Machine-learning estimates, not calculations

A vacancy of Ti next to interstitial N in tetragonal SrTiO3 [I4/mcm] was studied in ML-hybrid DFT (HSE06) (remark: shallow levels aren't counted), where its transition level above valence band (+1/-2) equals 1.31 eV.
Within ML-hybrid DFT (HSE06), the Mn_i-As_O associate in HZO (HfZrO4) [Pc] (ordered arrangement of the alloy atoms) (remark: shallow levels aren't counted) is found to have a transition level above valence band (+8/+6) of 1.26 eV.
Within ML-estimated hybrid DFT (HSE06), the In_Mg-Al_Mg associate in magnesia (MgO) (remark: shallow levels aren't counted) is found to have a transition level above valence band (+2/+1) of 5.63 eV.
Within ML-estimated hybrid DFT (HSE06), In on Hf's site next to interstitial Ni in monoclinic HfO2 [P21/c] (remark: shallow levels aren't counted) is found to have a transition level above valence band (+1/0) of 2.51 eV.